Estimates, from a fitted model

Columns: ML-estimated energy of formation [eV per atom]; ML-estimated Debye temperature [K]; ML-estimated modulus of rigidity [GPa]; ML-estimated CTE [10⁻⁶/K]
Gd4BBr3O6 is -3.3 269 33.5 13